Values estimated by a neural network for real and hypothetical materials (not simulated directly).

sodium metaantimonate [R-3, no. 148] | ML-r2SCAN+rVV10 | shear modulus: 44.4 GPa
CaNi<sub>4</sub>(TeO<sub>3</sub>)<sub>4</sub>Cl<sub>2</sub> [C2/c, no. 15] | ML-HSE06+D3 | formation energy: -1.34 eV per atom
crystalline Zr3AlN4 on amorphous ZrO2 with 4.5 O/nm² between them | ML-r²SCAN (remark: a learned potential made the glass) | unrelaxed work of separation: 5.50 J/m²
(1 1 6)-oriented Ba<sub>3</sub>Mn<sub>4</sub>Hg<sub>2</sub>As<sub>4</sub> surface [I4/mmm, no. 139] | ML-r²SCAN | adsorption energy of C by r2SCAN: 3.58 eV
Pd<sub>2</sub>IrTl<sub>4</sub> [C2/m, no. 12] | ML-r²SCAN | plasma frequency: 4.09 eV
Na<sub>6</sub>MgAl<sub>4</sub>CrO<sub>12</sub> [Pc, no. 7] | ML-r2SCAN+U | bulk modulus: 84 GPa
Sn3TeO8 [P2/c] | ML-HSE06 | static dielectric constant: 16.7
CsBiO<sub>2</sub> [C2/c, no. 15] | ML-G0W0 with spin-orbit coupling | estimated band gap: 4.03 eV